Rough figures, taken from calculations and perturbed at random.

Checked the approximate r²SCAN activation energy for diffusion for diffusion of the Ti_Ru-V_Ru complex in hcp Ru (No. 194) and got 5.09 eV.
The approximate r²SCAN number for the activation energy for diffusion of diffusion of the Co_Ni-V_Ni complex in fcc Ni (No. 225) is 3.01 eV.
Turning to diffusion of the Au_Ir-V_Ir complex in fcc Ir (No. 225), the approximate r²SCAN activation energy for diffusion amounts to about 3.96 eV.
Density functional theory with approximate r²SCAN puts the activation energy for diffusion for diffusion of the Ag_Ta-V_Ta complex in bcc Ta (No. 229) at about 3.67 eV.
In the approximate r²SCAN description of diffusion of the Zn_Ta-V_Ta complex in bcc Ta (No. 229), the activation energy for diffusion is 3.51 eV.
Density functional theory with approximate r²SCAN puts the activation energy for diffusion for diffusion of the Ta_Cu-V_Cu complex in fcc Cu (No. 225) at about 1.97 eV.
Estimated activation energy for diffusion for diffusion of the Ge_Cu-V_Cu complex in fcc Cu (No. 225) (approximate r²SCAN): about 1.7 eV.
Q: What is the approximate r²SCAN activation energy for diffusion for In migration by the vacancy mechanism in Cu (Fm-3m, fcc, on Cu's site, paired with a vacancy of Cu)? A: about 1.83 eV.
For diffusion of the Ge_Ir-V_Ir complex in fcc Ir (No. 225), we find the approximate r²SCAN activation energy for diffusion to be 3.52 eV.
Checked the approximate r²SCAN activation energy for diffusion for diffusion of the Re_Ti-V_Ti complex in hcp Ti (No. 194) and got 2.53 eV.
In the case of Si migration by the vacancy mechanism in Co (P63/mmc, hcp, on Co's site, paired with a vacancy of Co), the activation energy for diffusion from approximate r²SCAN is 1.87 eV.
The predicted activation energy for diffusion for diffusion of the Zn_Cu-V_Cu complex in fcc Cu (No. 225), using approximate r²SCAN, is about 1.59 eV.
According to approximate r²SCAN, the activation energy for diffusion for diffusion of the Au_Ti-V_Ti complex in hcp Ti (No. 194) equals 2.6 eV.
The table lists the approximate r²SCAN activation energy for diffusion for W migration by the vacancy mechanism in Ti (P63/mmc, hcp, on Ti's site, paired with a vacancy of Ti) as 2.88 eV.
As for diffusion of the Pt_Ru-V_Ru complex in hcp Ru (No. 194), the activation energy for diffusion with approximate r²SCAN comes out at about 5.5 eV.
